In place of calculations or measurements, all entries below give a machine-learned model's estimate of what the named method would yield. Some random noise has been added.

Estimated dopant segregation energy (positive if the dopant prefers the semiconductor interior to every interface site) for an interstitial iron atom at the interface that Si (001) forms with TaNi3 (remark: an idealized interface) (ML-predicted r²SCAN): -2.10 eV.
Note on substitutional phosphorus on the Si site at the interface of Hf2Cu (relaxed from COD 1524980) on Si (001) (remark: an idealized interface): segregation energy per dopant atom with ML-predicted r²SCAN is about -0.91 eV.
The table lists the ML-predicted r²SCAN minimum segregation energy (interface minus semiconductor interior, at the most favourable site) for an interstitial hafnium atom at the PtSn4/Si (110) interface (remark: an idealized interface) as -1.8 eV.
If ML-predicted r²SCAN is used for an extra lithium atom between lattice sites at the Ti5Ge3 (Mn5Si3 type)/Ge (001) interface (remark: an idealized interface), the resulting best-site segregation energy is -0.6 eV.
The ML-predicted r²SCAN data give the energy of segregation (dopant at the optimal interface site minus dopant in the semiconductor) for a single palladium interstitial at the junction of Gd5Si3 and Si (111) (remark: an idealized interface) as about -2.61 eV.
Property: dopant segregation energy (positive if the dopant prefers the semiconductor interior to every interface site); system: Ag on Ge (001) with iron at an interstitial site at the interface (remark: an idealized interface); ML-predicted r²SCAN value: -1.5 eV.
System: the phosphorus-on-Si substitution at the interface between NbCo2Ga and Si (001) (remark: an idealized interface); functional: ML-predicted r²SCAN; segregation energy (energy change on moving the dopant from inside the semiconductor to its most stable interface site): about -0.5 eV.
With the ML-predicted r²SCAN functional, the energy of segregation (dopant at the optimal interface site minus dopant in the semiconductor) for Er5Si3 on Si (111) with nitrogen at an interstitial site at the interface (remark: an idealized interface) works out to -3.9 eV.
The value we adopt for the ML-predicted r²SCAN dopant segregation energy (best interface site relative to the semiconductor interior, negative if the interface is preferred) of a single carbon atom replacing Si sitting between the NiSi2 film and the SiGe (001) surface (remark: an idealized interface) is 0.1 eV.
ML-predicted r²SCAN puts the segregation energy per atom (most stable interface position minus a position inside the semiconductor) for a substitutional magnesium atom located at the Si (001)/a-Al2Hf2O7 boundary (remark: an idealized interface; a learned potential made the glass) at about -1.45 eV.
Entry for the boron interstitial at the plane of contact between LaSi and Ge (110) (remark: an idealized interface): ML-predicted r²SCAN best-site segregation energy (interface minus semiconductor interior) = -2.02 eV.
What does ML-predicted r²SCAN give for the segregation energy (energy change on moving the dopant from inside the semiconductor to its most stable interface site) of substitutional beryllium on the Si site at the plane of contact between Cr (bcc) and Si (111) (remark: an idealized interface)? about -1.9 eV.
With the ML-predicted r²SCAN functional, the interface segregation energy (lowest-energy interface site minus semiconductor bulk site) for a substitutional carbon atom where TiCr2 meets Si (111) (remark: an idealized interface) works out to -0.5 eV.
The solute segregation energy (energy with the dopant at its preferred interface site less that with it in the semiconductor) that ML-predicted r²SCAN assigns to nitrogen at an interstitial site at the interface between ZrVSi (relaxed from COD 9008332) and Si (110) (remark: an idealized interface) is -2.2 eV.
Note on a substitutional selenium atom at an interface site in the HfGe2 (C49)/Si (110) stack (remark: an idealized interface): segregation energy (energy change on moving the dopant from inside the semiconductor to its most stable interface site) with ML-predicted r²SCAN is about -2.31 eV.
Result for antimony at a site normally held by Si at the Si (111) face beneath a layer of Pt2Si (remark: an idealized interface), ML-predicted r²SCAN level, interface segregation energy (lowest-energy interface site minus semiconductor bulk site): -0.6 eV.
Checked the ML-predicted r²SCAN dopant segregation energy for the Cu_i defect at the interface of Mg (hcp) on Si (110) (remark: an idealized interface) and got about -1.15 eV.
Method: ML-predicted r²SCAN; property: best-site segregation energy; structure: a single gallium atom replacing Si at the buried interface of TaN-covered Si (111) (remark: an idealized interface); value: about -0.7 eV.
